Predictions of a model fitted to DFT for known or invented materials.

* Ge4C2ClCd4 [P-4b2]: ML-HSE06 estimated band gap E_g 0.0 eV
* KNp₃O₁₂Rb₂ [P1]: ML-HSE06 estimated band gap E_g 2.9 eV
* MnO₈RhY₂ [Cmmm]: ML-HSE06 estimated band gap E_g 0.2 eV
* HLi₂SbZn [P1]: ML-HSE06 estimated band gap E_g 1.8 eV
* BiLi₈O₁₂Sr₂Tl [P2]: ML-G0W0 with spin-orbit coupling estimated band gap E_g 3.1 eV
* Cd₃Ga₈Na₈S₃₂SnZn₁₂ [P1]: ML-HSEsol estimated band gap E_g 2.4 eV
* CsAsO2 [P-6m2]: ML-HSE06 estimated band gap E_g 4.4 eV
* AcO₂Tl [R3̄m]: ML-HSE06 estimated band gap E_g 2.6 eV
* Fr3AcBr6 [P21/c]: ML-HSE06 estimated band gap E_g 5.4 eV
* Al₂BaS₄ [P4/nbm]: ML-HSE06 estimated band gap E_g 4.5 eV
* CdCu₂S₄Sn [C2/m]: ML-HSE06 estimated band gap E_g 0.8 eV
* Fe₂Li₃Se₄ [Pnma]: ML-HSE06 estimated band gap E_g 2.2 eV